Estimates, from a fitted model

# ML-estimated band gap E_g [eV]; ML-estimated elastic modulus [GPa]; ML-estimated volume per atom [Å³/atom]; ML-estimated heat conductivity [W m⁻¹ K⁻¹]
Sr2GaBiTe5 = 0.97, 41.6, 33, 0.51
Tb2MgHfS6 = 1.95, 96, 21, 1.38
SrCl1.5F0.5 = 7.67, 52, 23, 1.71
Ge0.997O0.15S0.85 = 1.66, 48.4, 21, 1.31
Bi2Se2.16S0.84 = 0.40, 52, 28, 0.96
Ge(SO3)2 = 5.79, 44.8, 14.2, 4.76
Cd0.92Cu0.08O = 2.28, 110, 13.2, 4.46
CsPr9Cd4Se5.4P12.6 = 1.31, 85, 25, 1.33
Cd0.02Zn0.98Al2Se3S = 3.58, 68, 23, 2.68
Cs0.97Rb0.03Br = 7.06, 20.9, 40, 0.79
Ba4NaGa5Se12 [P-421c] = 2.55, 44.2, 28, 0.65
Ca3Cu0.1Mn1.9O7 = 1.32, 189, 11.2, 3.04
P5IO7 = 4.16, 27.7, 17.9, 2.47
ZnWN2 = 1.29, 328, 10.1, 17.9
Ba2Zn4Bi6Se12S3 = 1.05, 52, 27, 0.430
orthorhombic SrLaAgSe3 [Cmcm, No. 63] = 2.28, 64, 27, 1.07
InVH2O5 = 3.21, 83, 11.1, 3.05
Dy2Se0.3S2.7 = 2.56, 96, 23, 1.60
Mg2Si2Bi3As = 0.59, 51, 29, 3.22
SrNiSeO = 0.86, 73, 18.9, 2.55
SrNb2P2O11 = 3.46, 119, 13.4, 2.06
AgIn0.93Sn0.07O2 = 3.00, 91, 14.4, 4.04
CuIn0.91Sc0.09Se2 = 1.14, 56, 24, 2.69
Cs4Se3CdI12 = 1.46, 15.3, 43, 0.260